Rough figures, taken from calculations and perturbed at random

approximate HSE06 run on monoclinic ZrO2, Ca replacing a Zr atom next to Si on the Zr site (remark: the host may rearrange around Ca_Zr–Si_Zr(0)) finished: transition level for 0/-2 relative to the VBM = 2.02 eV
approximate HSE06 run on monoclinic HfO2, nearest-neighbor pair of a vacant O site and a W_Hf substitution finished: binding energy for E_F pinned at the host's own trapped hole's level = -0.51 eV
approximate HSE06 run on 4H-SiC, V_Si vacancy beside P replacing a C atom (remark: P_C–v_Si can rearrange into a lower defect) finished: -2/-3 level, VBM-referenced = 2.74 eV
approximate HSE06 run on wurtzite GaN, complex of Cd replacing a Ga atom and a Mg atom occupying a Ga site finished: neutral complex dissociation energy = 0.23 eV